{"formula": "HfMnZn2", "sg": "P21/m", "xc": "ML-r2SCAN meta-GGA", "maximum local moment m_max [μ_B]": 3.71}
{"formula": "trigonal Cu39GeRh7Au7", "sg": "P3m1, No. 156", "xc": "ML-r2SCAN meta-GGA", "maximum local moment m_max [μ_B]": 0.360}
{"formula": "tetragonal Fe8MgCd3S16", "sg": "P-42_1c, No. 114", "xc": "ML-r2SCAN meta-GGA", "maximum local moment m_max [μ_B]": 3.56}
{"formula": "tetragonal WRu3Li4K12O20", "sg": "I4/m, No. 87", "xc": "ML-r2SCAN meta-GGA", "maximum local moment m_max [μ_B]": 1.03}
{"formula": "Ba24BeMo7O48", "sg": "P1", "xc": "ML-r2SCAN meta-GGA", "maximum local moment m_max [μ_B]": 0.49}
{"formula": "cubic Ir2SnLa6Sr3", "sg": "F-43m, No. 216", "xc": "ML-r2SCAN meta-GGA", "maximum local moment m_max [μ_B]": 0.064}
{"formula": "trigonal Cu8Cd3MnHf4Te16", "sg": "P31c, No. 159", "xc": "ML-r²SCAN+U", "maximum local moment m_max [μ_B]": 4.5}
{"formula": "monoclinic TaCo2S6", "sg": "C2/m, No. 12", "xc": "ML-r²SCAN+U", "maximum local moment m_max [μ_B]": 0.55}
{"formula": "hexagonal Cr3CsTe3", "sg": "P6_3/m, No. 176", "xc": "ML-r2SCAN meta-GGA", "maximum local moment m_max [μ_B]": 3.56}
{"formula": "cubic PtFe2Si", "sg": "F-43m, No. 216", "xc": "ML-DFT (PBEsol)", "maximum local moment m_max [μ_B]": 2.59}
{"formula": "triclinic FeCr2MnZr2O11", "sg": "P1, No. 1", "xc": "ML-r2SCAN meta-GGA", "maximum local moment m_max [μ_B]": 3.48}
{"formula": "monoclinic TiIVO6", "sg": "C2/m, No. 12", "xc": "ML-r2SCAN meta-GGA", "maximum local moment m_max [μ_B]": 0.92}